- Cr2Ti4La69 [#227]: ML-r2SCAN meta-GGA Re εr at 633 nm wavelength -13.5
- AlPt2Cu4 [#65]: ML-r2SCAN meta-GGA Re εr at 633 nm wavelength -9.4
- Ga3Mg2Sr3 [#63]: ML-r2SCAN meta-GGA Re εr at 633 nm wavelength -4.3
- Ir4Re3Ta11Ho6Li6 [#127]: ML-r2SCAN meta-GGA Re εr at 633 nm wavelength 2.7
- AlPt4Sc2Si [#38]: ML-r2SCAN meta-GGA Re εr at 633 nm wavelength 8.7
- Cu2Pd5Zn [#55]: ML-r2SCAN meta-GGA Re εr at 633 nm wavelength -10.1
- Cu4PtHf5 [#123]: ML-r2SCAN meta-GGA Re εr at 633 nm wavelength -5.2
- Zn2WLu3 [#123]: ML-r2SCAN meta-GGA Re εr at 633 nm wavelength 1.3
- Ca3Ag6In2 [Cm]: ML-r2SCAN meta-GGA Re εr at 633 nm wavelength -13.0
- Rh4Mg3La [#166]: ML-r2SCAN meta-GGA Re εr at 633 nm wavelength -4.1
- Pd2Ag9Sc5Ca8 [#99]: ML-r2SCAN meta-GGA Re εr at 633 nm wavelength -7.6
- Fe2Dy3B10 [#10]: ML-r2SCAN meta-GGA Re εr at 633 nm wavelength 7.5
- PtTh [#141]: ML-r2SCAN meta-GGA Re εr at 633 nm wavelength -7.0
- GaPd7Sc2 [#115]: ML-r2SCAN meta-GGA Re εr at 633 nm wavelength 6.8
- Ca2PdGe3Zn4 [#115]: ML-r2SCAN meta-GGA Re εr at 633 nm wavelength 5.9
- Cd3In [I4/mmm]: ML-r2SCAN meta-GGA Re εr at 633 nm wavelength -33.8